Neural-network predictions

WRuP (P-62m)
functional: ML-r²SCAN
reflectance (650 nm): 56 %

Hf5IrIn6 (P2/m)
functional: ML-r²SCAN
reflectance (650 nm): 54 %

Mg2AuNb7 (P4mm)
functional: ML-r²SCAN
reflectance (650 nm): 62 %

LaCo3Si2 (P6/mmm)
functional: ML-r²SCAN
reflectance (650 nm): 53 %

Ba3Ag4Al4 (I-43m)
functional: ML-r²SCAN
reflectance (650 nm): 56 %

Hf6Ni7Ga16 (Fm-3m)
functional: ML-r²SCAN
reflectance (650 nm): 56 %

Ti3PdN4 (Immm)
functional: ML-r²SCAN
reflectance (650 nm): 54 %

SrPtY2Al (Imm2)
functional: ML-r²SCAN
reflectance (650 nm): 57 %

Pd5As3 (P4/ncc)
functional: ML-r2SCAN+rVV10
reflectance (650 nm): 60 %

Zn2PtSi (Fmmm)
functional: ML-r²SCAN
reflectance (650 nm): 57 %

BaTe2PtRu (P4/mmm)
functional: ML-r²SCAN
reflectance (650 nm): 47 %

RbCd3Ga4Pt5 (I4/mmm)
functional: ML-r²SCAN
reflectance (650 nm): 62 %